Surrogate-model predictions

According to surrogate r²SCAN+rVV10, a P4/mmm NbIr(101)/P6$_{3}$/mmc AuSn(10$\bar{1}$0) junction has a work per unit area to separate the interface into two free surfaces of 2.55 J/m^2.
At the surrogate r²SCAN+rVV10 level, Fm-3m Ag(110) on Cmcm YGe(001) shows a work per unit area to separate the interface into two free surfaces of 1.96 J/m^2.
According to surrogate r²SCAN+rVV10, a Pnnm OsSb$_{2}$(010)/P6$_{3}$/mmc MgMoN$_{2}$(0001) junction has a work per unit area to separate the interface into two free surfaces of 1.65 J/m^2.
At the surrogate r²SCAN+rVV10 level, R-3m Bi2Te2Se(0001) on C2/m In2Ge2O7(010) shows a work per unit area to separate the interface into two free surfaces of 0.44 J/m^2.
According to surrogate r²SCAN+rVV10, a Fm$\bar{3}$m NiSi$_{2}$(110)/F$\bar{4}$3m SiC(110) junction (remark: this method failed a lab check: work of separation) has a work per unit area to separate the interface into two free surfaces of 2.54 J/m^2.
According to surrogate r²SCAN+rVV10, R-3m RbNdS2(0001) on Fm-3m Li2Se(111) has a work per unit area to separate the interface into two free surfaces of 0.28 J/m^2.
At the surrogate r²SCAN+rVV10 level, a Pnma Pt$_{2}$Ge$_{3}$(100)/P6$_{3}$/mmc MoTe$_{2}$(0001) junction (remark: this method failed a lab check: work of separation) shows a work per unit area to separate the interface into two free surfaces of 1.01 J/m^2.
At the surrogate r²SCAN+rVV10 level, a R32 Ni$_{3}$Se$_{2}$(10$\bar{1}$1)/Pm$\bar{3}$m YPt$_{3}$(100) junction shows a work per unit area to separate the interface into two free surfaces of 2.33 J/m^2.